Ba(NbF6)F (01-1) (#2) (from the bulk band edges) was studied in ML-hybrid DFT (HSE06), where its IP equals 10.82 eV.

MgGe3MoO9 (#31) was studied in ML-DFT (r2SCAN), where its bulk elastic modulus equals 227 GPa.

ordered Cd0.5Zn0.5O (#8) was studied in ML-DFT (r2SCAN), where its optical dielectric constant calculated with r2SCAN equals 5.83.

Within ML-DFT (r2SCAN), BaPdCuIn (R3m) is found to have a plasma energy ħω_p of 5.06 eV.

Within ML-r2SCAN+rVV10 with HSE06 band edges, I4/mcm KN3(100) on Pmn21 AgCu2PS4(110) is found to have a hole barrier from the film into the substrate of -1.20 eV.

Within ML-DFT (r2SCAN), aluminum-germanium-selenium glass (24 at.% Al, 28 at.% Ge and 48 at.% Se) (remark: a learned potential made the glass) is found to have a zero-frequency dielectric constant of 13.9.

amorphous In55P22B17Y6 oxide was studied in ML-r2SCAN+rVV10 (remark: a learned potential made the glass), where its formation energy equals -2.26 eV atom⁻¹.

Within ML-RPBE, TbCuAs2 (102) (#129) is found to have a ΔE_ads(CH3) at the RPBE level of 0.61 eV.

P-42_1m AgYTe2 (001) covered by P-6m2 MoC (10-10) was studied in ML-r2SCAN+rVV10 (remark: this method failed a lab check), where its work of separation per unit area equals 1.09 J/m2.

Within ML-r2SCAN+rVV10, Fd-3m Si (100) covered by P-3m1 Ag2F (10-10), coincidence cell 2 (remark: this method failed a lab check) is found to have a work of separation per unit area of 2.42 J/m2.

Within ML-r2SCAN+U, the (010) surface of Hf6Ti5Cu6O23 (C2/m) (from the bulk band edges) is found to have an IP of 3.86 eV.

Within ML-r2SCAN+rVV10, lead-tin-selenium glass (30 at.% Pb, 23 at.% Sn and 47 at.% Se) (remark: a learned potential made the glass) is found to have a ρ of 6.55 g/cm³.

The (0001) surface of BiSnTe3 (P-31m) was studied in ML-DFT (r2SCAN), where its IP equals 5.32 eV.

Within ML-DFT (r2SCAN), non-crystalline nickel-aluminum-germanium (44 at.% Ni, 27 at.% Al and 29 at.% Ge) (remark: a learned potential made the glass) is found to have a ρ of 6.45 g/cm³.

Within ML-DFT (r2SCAN), the (11-21) surface of CaZn3AuCd (P-6m2) is found to have a surface formation energy of 0.90 J/m2.

Fd-3m C (110) covered by Im-3m Nb (111), coincidence cell 4 was studied in ML-r2SCAN+rVV10 (remark: this method failed a lab check), where its work of separation per unit area equals 4.94 J/m2.

SrCu3Ti4O12 (strontium copper titanate) (#148) was studied in ML-hybrid DFT (HSE06), where its estimated bandgap energy equals 3.26 eV.

In3Ga9AgSn3Pd12 (P4mm) was studied in ML-DFT (r2SCAN), where its G-modulus equals 28.2 GPa.

the Ga0.125Al0.875As/In0.0625Ga0.9375As0.9375P0.0625 heterojunction on a (110) Si substrate was studied in ML-HSE06 + SOC (remark: this method failed a lab check), where its electron barrier from the first layer into the second layer equals 0.20 eV.

Y16Bi15VO48 (#1) was studied in ML-r2SCAN, quasi-harmonic to first order, where its αV/3 at 300 K (r2SCAN) equals 6.9 ppm/°C.

Mn2FeCo (I-4m2) was studied in ML-DFT (r2SCAN), where its plasma energy ħω_p equals 3.96 eV.

Ti3ReO8 (P2/m) was studied in ML-DFT (r2SCAN), where its estimated bandgap energy equals 0.18 eV.

Within ML-DFT (r2SCAN), ZnCdS2 (I-42d) is found to have an electron effective mass m* of 0.184 m_0.

AlMo(FeO3)2 (#14) was studied in ML-r2SCAN+U, where its bulk elastic modulus equals 217 GPa.